Please note that all values here are machine-learned estimates of the indicated method's results, not actual calculations or measurements. Some random noise has been added.

The work of separation after relaxation obtained with ML-estimated r2SCAN for Cu3Au(111) on Al-ended Ti2AlN(0001) (211 MAX structure) with O at a coverage of 0.31 ML trapped beneath the film (remark: not checked against measurements) is 2.0 J/m2.
As for the Be/Si(110) interface with the Ag_i defect (remark: an idealized interface), the segregation energy (final minus initial energy as the dopant leaves the semiconductor interior for the best interface site) with ML-estimated r2SCAN comes out at -1.6 eV.
The pair binding energy that ML-estimated HSE06 assigns to one Zr atom in place of a host Al atom and Au occupying one Al site in adjacent positions in the α-Al2O3 lattice (remark: all defects neutral) is about 5.9 eV.
Modelling the Sn(100)/β-YF3-type YF3(001) junction incorporating 5.7 atoms of F per square nanometre (remark: not checked against measurements) with ML-estimated r2SCAN, one finds that the relaxed separation energy per unit area is 0.82 J/m2.
For one B atom in an interstitial position sitting between the amorphous SiO2 film and the SiGe3(001) surface (remark: an idealized interface; a learned potential made the glass), the best-site segregation energy (interface minus semiconductor interior) expected from ML-estimated r2SCAN is about -4.4 eV.
The ML-estimated HSE06 result for the pair binding energy (neutral charge states, negative if unbound) of the nearest-neighbour pair of substitutional La and a substitutional La atom in silicon is about 1.82 eV.
We consider Se occupying one O site in the first coordination shell of an interstitial Mn atom in rhombohedral LaAlO3 (remark: all defects neutral), for which the ML-estimated HSE06 binding energy is -0.04 eV.
